ScFe4Ir2(121) surface (#58) by ML-r²SCAN -> surface energy 2.3 J/m²